Surrogate-model predictions

V(110) on ScPO4(100) (zircon structure) by estimated r²SCAN+rVV10 (remark: this method failed a lab check: a work of adhesion's change between two substrates) => work of separation 1.31 J/m²
FeNi3(111) on CaCO3(0001) by estimated r²SCAN+rVV10 (remark: this method failed a lab check: work of separation) => work of separation 0.88 J/m²
Mg(0001) on BaSe(100) by estimated r²SCAN+rVV10 (remark: this method failed a lab check: work of separation) => work of separation 0.42 J/m²
Nb(111) on Na3Sb(0001) by estimated r²SCAN+rVV10 (remark: this method failed a lab check: work of separation) => work of separation 1.2 J/m²